Surrogate-model predictions

We ran ML-r²SCAN+rVV10 on rhombohedral BaSiF6(11-20) on cubic Na2S(111) and found that its work of separation W_sep is 0.38 J m⁻².
When rhombohedral LiPb(01-12) on α-Co2Si(100) is calculated with ML-r²SCAN+rVV10, the work of separation W_sep is 2.29 J m⁻².
We ran ML-r²SCAN+rVV10 on R-3c Ti2O3(0001) on Fm-3m PbSe(100) (remark: this method failed a lab check: work of separation) and found that its work of separation W_sep is 1.29 J m⁻².
We ran ML-r²SCAN+rVV10 on Pmmn CuTe(001) on P-31m Li2ZrF6(20-21) (remark: this method failed a lab check: work of separation) and found that its work of separation W_sep is 0.14 J m⁻².
When orthorhombic SrCaGe(001) on foordite SnNb2O6(100) is calculated with ML-r²SCAN+rVV10, the work of separation W_sep is 1.47 J m⁻².
We ran ML-r²SCAN+rVV10 on fcc Cu(100) on cubic SrMg(100) and found that its work of separation W_sep is 2.11 J m⁻².
We ran ML-r²SCAN+rVV10 on Fm-3m YH2(110) on P42/mnm IrO2(100) and found that its work of separation W_sep is 3.42 J m⁻².
When pyrochlore Bi2Ru2O7(110) on tetragonal SrO2(001) is calculated with ML-r²SCAN+rVV10 (remark: this method failed a lab check: work of separation), the work of separation W_sep is 1.55 J m⁻².
When cubic PbSe(111) on monoclinic Ba2Bi2O5(10-1) is calculated with ML-r²SCAN+rVV10, the work of separation W_sep is 0.71 J m⁻².
We ran ML-r²SCAN+rVV10 on Fd-3m TiW(111) [bcc (111)] on Fm-3m Fe3Si(111) and found that its work of separation W_sep is 4.67 J m⁻².
We ran ML-r²SCAN+rVV10 on perovskite Ti3AlN(110) on hexagonal LaSeF(10-14) (remark: this method failed a lab check: work of separation) and found that its work of separation W_sep is 2.2 J m⁻².
We ran ML-r²SCAN+rVV10 on Nb(110) deposited on Ca-terminated CaSnO3(010) (orthorhombic perovskite type) (remark: this method failed a lab check: a work of adhesion's change between two substrates) and found that its work of separation W_sep is 1.66 J m⁻².
We ran ML-r²SCAN+rVV10 on hexagonal Hf5Si3(10-11) on TaN(10-11) [P-62m] and found that its work of separation W_sep is 3.29 J m⁻².
We ran ML-r²SCAN+rVV10 on cubic TiN(100) on rhombohedral KPrS2(10-14) (remark: this method failed a lab check: work of separation) and found that its work of separation W_sep is 0.62 J m⁻².
We ran ML-r²SCAN+rVV10 on I41md TaAs(103) on Im-3m Nb(110) and found that its work of separation W_sep is 3.71 J m⁻².
When tetragonal Dy2O2Te(101) on rhombohedral NaInS2(10-11) is calculated with ML-r²SCAN+rVV10, the work of separation W_sep is 0.93 J m⁻².
We ran ML-r²SCAN+rVV10 on cubic ZrB12(100) on NaCl-type LaBi(100) and found that its work of separation W_sep is 1.71 J m⁻².
We ran ML-r²SCAN+rVV10 on cubic SnTe(100) on trigonal MgBr2(0001) and found that its work of separation W_sep is 0.21 J m⁻².
When Pm-3m MgPd(110) on P-1 HfZrO4(001) [baddeleyite (001)] is calculated with ML-r²SCAN+rVV10 (remark: this method failed a lab check: work of separation), the work of separation W_sep is 1.37 J m⁻².
We ran ML-r²SCAN+rVV10 on P63/mmc Re(0001) on Fd-3m Ge(100) (remark: this method failed a lab check: work of separation) and found that its work of separation W_sep is 2.86 J m⁻².
When fluorite-type PtIn2(111) on orthorhombic ZrPtGe(001) is calculated with ML-r²SCAN+rVV10, the work of separation W_sep is 2.2 J m⁻².
When B2 TmTl(100) on cubic Si(110) is calculated with ML-r²SCAN+rVV10 (remark: this method failed a lab check: work of separation), the work of separation W_sep is 3.12 J m⁻².
When orthorhombic Sr3Sn2O7(100) on orthorhombic CaNb2O4(100) is calculated with ML-r²SCAN+rVV10, the work of separation W_sep is 1.04 J m⁻².
We ran ML-r²SCAN+rVV10 on CuAu-type NbIr(100) on orthorhombic CaTiO3(001) (remark: this method failed a lab check: work of separation) and found that its work of separation W_sep is 2.68 J m⁻².
When cubic Ir3Ge7(100) on tetragonal PrOCl(001) is calculated with ML-r²SCAN+rVV10 (remark: this method failed a lab check: work of separation), the work of separation W_sep is 0.41 J m⁻².
We ran ML-r²SCAN+rVV10 on orthorhombic MoGe2(001) on tetragonal TiH2(101) and found that its work of separation W_sep is 2.46 J m⁻².
When P4/mbm Hf3Ge2(110) on P42/mnm RuIn3(101) is calculated with ML-r²SCAN+rVV10 (remark: this method failed a lab check: work of separation), the work of separation W_sep is 3.1 J m⁻².
When Fd-3m CoCr2O4(100) on R-3m LiRhO2(10-14) is calculated with ML-r²SCAN+rVV10, the work of separation W_sep is 1.68 J m⁻².
We ran ML-r²SCAN+rVV10 on NaCl-type InTe(111) on cubic ZnAl2O4(111) (remark: this method failed a lab check: work of separation) and found that its work of separation W_sep is 1.7 J m⁻².
We ran ML-r²SCAN+rVV10 on cubic YZn(111) on tetragonal SrGa4(112) and found that its work of separation W_sep is 1.91 J m⁻².
When cubic BaNbO3(110) on face-centered cubic Rh(110) is calculated with ML-r²SCAN+rVV10, the work of separation W_sep is 2.04 J m⁻².
We ran ML-r²SCAN+rVV10 on Ga(010) deposited on Si2N2O(110) (sinoite type) (remark: this method failed its lab check) and found that its work of separation W_sep is 1.52 J m⁻².